Surrogate-model predictions

* Fd-3m YNi2(100) on P42/nmc Zn3P2(001): ML-estimated r2SCAN+rVV10 (remark: this method failed a lab check: work of separation) work of separation 2.5 J/m²
* Zr2Se(010) (Pnnm) with a Nb3Au(111) (Pm-3n) overlayer: ML-estimated r2SCAN+rVV10 work of separation 3.1 J/m²